Surrogate-model predictions

Calculations on a defect pair of a strontium-for-gallium substitution and nickel in an interstitial position (Sr_Ga–Niᵢ) in CuAu-type In₀.₅Ga₀.₅As (ordered alloy) with ML-DFT-HSE06 (remark: shallow levels aren't counted) yield a charge-state transition level (0/-) referenced to the VBM of 0.42 eV.